Estimated by a model fitted to DFT

surrogate HSE06 hybrid DFT predicts that Cl on O's site next to Sc on Zn's site in wurtzite ZnO (space group P63mc) has an association energy (p-type limit, EF = Ev, positive means attraction) of -0.75 eV.
ML-estimated HSE06 hybrid DFT predicts that In migration by the vacancy mechanism in SiC (space group F-43m) (3C, on C's site, paired with a vacancy of C, charge -2) has a migration barrier of 5.23 eV.
ML-estimated HSE06 hybrid DFT gives a substitutional Mo impurity at the Hf site neighboring a substitutional Cu impurity at the Hf site (MoHf–CuHf) in orthorhombic hafnia (space group Pca21) (remark: shallow levels aren't counted) a (+2/+1) double donor level above the valence band of 0.69 eV.
estimated HSE06 hybrid DFT gives Cu at an interstitial site neighboring a substitutional Sn impurity at the Ga site (Cu_i–Sn_Ga) in gallium(III) nitride (remark: shallow levels aren't counted) a (+2/0) transition level above the valence band of 2.52 eV.
surrogate HSE06 hybrid DFT predicts that a substitutional Te impurity at the N site neighboring a substitutional Se impurity at the N site (TeN–SeN) in aluminum nitride has an association energy ((Se_N-Te_N)⁺² formed from Se_N⁺¹ + Te_N⁺¹, positive means attraction) of -0.34 eV.
ML-estimated HSE06 hybrid DFT gives interstitial Al neighboring a substitutional Sb impurity at the Al site (Al_i–Sb_Al) in θ-aluminum oxide an association energy ((Sb_Al-Al_i)⁺¹ formed from Sb_Al⁰ + Al_i⁺¹, positive means attraction) of 1.95 eV.